Crystal	Theory	Remark	Electron Schottky barrier [eV]
hexagonal SrAg₅(10-10) on an orthorhombic potassium aurate (010) substrate	ML-r2SCAN+rVV10 with HSE06 band edges	this method failed a lab check	0.65
orthorhombic Hf₃AlN(010) on a post-perovskite CaPtO₃(010) substrate	ML-r2SCAN+rVV10 with HSE06 band edges	this method failed a lab check	0.91
cubic ScPt(110) on a tetragonal tin monoxide (001) substrate	ML-r2SCAN+rVV10 with HSE06 band edges	this method failed a lab check	-0.24
P6422 TaSi2(0001) on Cm AlGa3N4(010) [wurtzite (11-20)]	ML-r2SCAN+rVV10 with HSE06 band edges	this method failed a lab check	1.20
tetragonal pentamolybdenum trisilicide (100) on a cubic indium antimonide (100) substrate	ML-r2SCAN+rVV10 with HSE06 band edges	this method failed a lab check	-0.05
cubic holmium monotelluride (100) on a half-Heusler TaRuSb(100) substrate	ML-r2SCAN+rVV10 with HSE06 band edges	this method failed a lab check; 4f levels left out	0.38
titanium disilicide (001) [Fddd] on an orthorhombic AlGaN₂(110) [wurtzite (10-10)] substrate, fit 2	ML-r2SCAN+rVV10 with HSE06 band edges	this method failed a lab check	1.63
Cmcm TiSi2(021) on Fm-3m HoN(100)	ML-r2SCAN+rVV10 with HSE06 band edges	this method failed a lab check; 4f levels left out	-0.23
cubic vanadium nitride (100) on a monoclinic lanthanum disilicate (011) substrate	ML-r2SCAN+rVV10 with HSE06 band edges	this method failed a lab check	3.81
I41md NbAs(101) on Fmmm Rb2P3(111)	ML-r2SCAN+rVV10 with HSE06 band edges	this method failed a lab check	0.68
hexagonal thulium(10-10) on a rhombohedral cuprous ferrite (01-12) substrate	ML-r2SCAN+rVV10 with HSE06 band edges	this method failed a lab check; 4f levels left out	0.74
tetragonal yttrium disilicide (001) on a trigonal SrMg₂As₂(0001) substrate, fit 2	ML-r2SCAN+rVV10 with HSE06 band edges	this method failed a lab check	1.11
cubic ZrRu(110) on an orthorhombic aluminum titanate (011) substrate	ML-r2SCAN+rVV10 with HSE06 band edges	this method failed a lab check	0.60
face-centered cubic gold(100) on a tetragonal zinc silicon arsenide (100) substrate	ML-r2SCAN+rVV10 with HSE06 band edges	this method failed a lab check	1.21
tetragonal Hf₅Te₄(100) on a tetragonal silver gallium sulfide (110) substrate	ML-r2SCAN+rVV10 with HSE06 band edges	this method failed a lab check	0.55
I4/mcm Ta2Ni(110) on P21/m HfS3(001)	ML-r2SCAN+rVV10 with HSE06 band edges	this method failed a lab check	0.00
orthorhombic molybdenum diphosphide (010) on a cubic thallium bromide (110) substrate	ML-r2SCAN+rVV10 with HSE06 band edges	this method failed a lab check	0.34
hexagonal tungsten mononitride (0001) on a tetragonal AlGaAs₂(100) [zincblende (110)] substrate	ML-r2SCAN+rVV10 with HSE06 band edges	this method failed a lab check	0.61
rock-salt niobium nitride (100) on a cubic cadmium fluoride (110) substrate, fit 2	ML-r2SCAN+rVV10 with HSE06 band edges	this method failed a lab check	0.04
C49 zirconium disilicide (010) on a rhombohedral bismuth selenide (0001) substrate	ML-r2SCAN+rVV10 with HSE06 band edges	this method failed a lab check	-0.82
trigonal dititanium oxide (0001) on a B1 potassium fluoride (100) substrate	ML-r2SCAN+rVV10 with HSE06 band edges	this method failed a lab check	0.82
fcc nickel(100) on a silicon carbide (110) [F-43m] substrate	ML-r2SCAN+rVV10 with HSE06 band edges	this method failed a lab check	0.73
3C-Ag(111) on a tetragonal zinc tin phosphide (110) substrate	ML-r2SCAN+rVV10 with HSE06 band edges	this method failed a lab check	0.94
tetragonal dizirconium silicide (211) on a cubic Cu₃VS₄(110) substrate	ML-r2SCAN+rVV10 with HSE06 band edges	this method failed a lab check	0.62